Estimates for ideal, clean interfaces

rhombohedral CaCN$_{2}$(01$\bar{1}$2) on trigonal MgI$_{2}$(0001) by surrogate r2SCAN+rVV10 -> work of separation per unit area 0.3 J m-2
P21/m ZrSe3(101) on P21/c SrNb2O6(010) by surrogate r2SCAN+rVV10 -> work of separation per unit area 0.8 J m-2
cubic HfRu(110) on orthorhombic Ru$_{5}$Si$_{3}$(110) by surrogate r2SCAN+rVV10 -> work of separation per unit area 4.5 J m-2
hexagonal YSi$_{2}$(11$\bar{2}$0) on orthorhombic InS(010) by surrogate r2SCAN+rVV10 (remark: this method failed a lab check: work of separation) -> work of separation per unit area 0.9 J m-2
hexagonal TlInS$_{2}$(0001) on orthorhombic RuP$_{2}$(010) by surrogate r2SCAN+rVV10 -> work of separation per unit area 0.6 J m-2
Pm-3m TbZn(110) on I-4 Ni3P(110) by surrogate r2SCAN+rVV10 -> work of separation per unit area 2.9 J m-2
Fm-3m LiF(100) on C2/m As2Te3(201) by surrogate r2SCAN+rVV10 -> work of separation per unit area 0.2 J m-2
tetragonal HfO$_{2}$(100) on cubic CaO(100) by surrogate r2SCAN+rVV10 -> work of separation per unit area 1.9 J m-2
I-4 Zr3Te(100) on Fm-3m Ca(110) by surrogate r2SCAN+rVV10 -> work of separation per unit area 1.6 J m-2
Cd(0001)/Sr-terminated orthorhombic perovskite-type SrHfO$_{3}$(010) stack by surrogate r2SCAN+rVV10 (remark: this method failed a lab check: a work of adhesion's change between two substrates) -> interface separation energy 0.7 J m-2
rhombohedral Zr$_{3}$O(10$\bar{1}$1) on cubic YNi$_{2}$(100) by surrogate r2SCAN+rVV10 -> work of separation per unit area 3.4 J m-2
hexagonal Ti(10$\bar{1}$0) on cubic RbCaF$_{3}$(100) by surrogate r2SCAN+rVV10 (remark: this method failed a lab check: work of separation) -> work of separation per unit area 1.4 J m-2
cubic TaN(100) on hexagonal Tm(10$\bar{1}$1) by surrogate r2SCAN+rVV10 -> work of separation per unit area 3 J m-2
cubic PdCu$_{3}$(111) on tetragonal V$_{3}$S(110) by surrogate r2SCAN+rVV10 -> work of separation per unit area 3.1 J m-2
tetragonal Pt$_{2}$Si(112) on cubic Ir(111) by surrogate r2SCAN+rVV10 -> work of separation per unit area 3.8 J m-2
R-3c LaCuO3(01-12) on I41/a BaWO4(001) by surrogate r2SCAN+rVV10 (remark: this method failed a lab check: work of separation) -> work of separation per unit area 1.1 J m-2
hexagonal Lu(0001) on cubic RuAl(111) by surrogate r2SCAN+rVV10 -> work of separation per unit area 4.9 J m-2
cubic HoHg(110) on orthorhombic BaI$_{2}$(001) by surrogate r2SCAN+rVV10 (remark: this method failed a lab check: work of separation) -> work of separation per unit area 0.8 J m-2
tetragonal FePt(001) on orthorhombic CaSnO$_{3}$(010) by surrogate r2SCAN+rVV10 (remark: this method failed a lab check: work of separation) -> work of separation per unit area 2.5 J m-2
hexagonal Ti$_{3}$Al(0001) on tetragonal KAlF$_{4}$(102) by surrogate r2SCAN+rVV10 (remark: this method failed a lab check: work of separation) -> work of separation per unit area 0.6 J m-2
P63/mmc Pt2B(0001) on Pm-3n Nb3Sn(111) by surrogate r2SCAN+rVV10 -> work of separation per unit area 3.9 J m-2
tetragonal NbAs(001) on cubic RuS$_{2}$(100) by surrogate r2SCAN+rVV10 (remark: this method failed a lab check: work of separation) -> work of separation per unit area 3 J m-2
cubic ZrMo$_{2}$(100) on trigonal CaI$_{2}$(0001) by surrogate r2SCAN+rVV10 (remark: this method failed a lab check: work of separation) -> work of separation per unit area 0.5 J m-2
hexagonal Ti(0001) on orthorhombic BaPd(111) by surrogate r2SCAN+rVV10 -> work of separation per unit area 2.5 J m-2